Within ML-r²SCAN+D4, In<sub>2</sub>Sc<sub>2</sub>Te<sub>5</sub> (P6<sub>3</sub>/mmc) is found to have a bulk modulus B of 26.5 GPa.